Estimates for ideal, clean interfaces

C2/m Gd3BiO3(001) on Fm-3m MgO(100) by ML-estimated r2SCAN+rVV10 => W_sep 0.59 J/m2
P4/mmm FeNi(101) on Pm-3m Mg3NF3(100) by ML-estimated r2SCAN+rVV10 (remark: this method failed a lab check: work of separation) => W_sep 1.68 J/m2
R-3m Ti5Al2C3(0001) on Fd-3m HfW2(111) by ML-estimated r2SCAN+rVV10 => W_sep 5.63 J/m2
Fm-3m Au(110) on Fd-3m LaRu2(110) by ML-estimated r2SCAN+rVV10 => W_sep 3.09 J/m2
R-3 MgPdF6(0001) on P6_3mc BeO(11-20) by ML-estimated r2SCAN+rVV10 => W_sep 0.47 J/m2
Fm-3m NbN(100) on I41/amd WB(112) by ML-estimated r2SCAN+rVV10 => W_sep 3.34 J/m2
P6_422 TaSi2(0001) on Pm-3m YPt3(100) by ML-estimated r2SCAN+rVV10 => W_sep 4.93 J/m2
Im-3m W(111) on Cmmm BiTi8O7(010) by ML-estimated r2SCAN+rVV10 => W_sep 3.29 J/m2
R-3m Ba2PCl(0001) on P-3m1 SrMg2N2(0001) by ML-estimated r2SCAN+rVV10 => W_sep 0.28 J/m2
Im-3m Fe(110) on Pm-3m YMg(100) by ML-estimated r2SCAN+rVV10 => W_sep 3.12 J/m2
Au(001) bonded to rutile-structured RuO2(110) by ML-estimated r2SCAN+rVV10 (remark: this method has passed no lab check, and failed one on pairs that react) => W_sep 1.35 J/m2
Fm-3m CoSi2(110) on Pnma MoO3(100) by ML-estimated r2SCAN+rVV10 (remark: this method failed a lab check: work of separation) => W_sep 1.31 J/m2
Fm-3m TiC(100) on R-3m Sb2Te2Se(0001) by ML-estimated r2SCAN+rVV10 (remark: this method failed a lab check: work of separation) => W_sep 0.39 J/m2
R-3c NdAlO3(0001) on P-3m1 La2O2S(0001) by ML-estimated r2SCAN+rVV10 => W_sep 1.1 J/m2
I4_1/a CaZnF4(001) on R-3c NdAlO3(10-14) by ML-estimated r2SCAN+rVV10 => W_sep 1.64 J/m2
P-6m2 TaN(10-10) on Ibam SiSe2(110) by ML-estimated r2SCAN+rVV10 (remark: this method failed a lab check: work of separation) => W_sep 0.27 J/m2